{"formula": "a-Nb–Al–Hf–O (14.4 at.% Nb, 11.5 at.% Al, 6.9 at.% Hf and 67.2 at.% O)", "xc": "ML-r²SCAN+rVV10", "remark": "a learned potential made the glass", "formation energy [eV/atom]": -3.14}